ML-PBEsol+U predicts that BaSrFe4O8 (P-31m) has an electronic dielectric constant of 4.77.
ML-r²SCAN+rVV10 predicts that K2Te3S2 (C2/m) has an estimated band-gap energy of 0.59 eV.
ML-r²SCAN+rVV10 with HSE06 band edges gives Fm-3m Pt(111) on I4mm BaSrTi2O6(100) [perovskite (110)] (remark: this method failed a lab check) an n-type Schottky barrier height of 0.50 eV.
ML-HSE06 gives FSSn (No. 198) an estimated band-gap energy of 0.47 eV.